{"compound": "tetragonal CdCu2S4Ti", "space_group": "No. 82", "system": "temperature: 300", "method": "ML-r²SCAN+rVV10", "lattice contribution to the thermal conductivity at 300 K (directional average, single isotope per element, r2SCAN + BTE) [W/mK]": 2.89}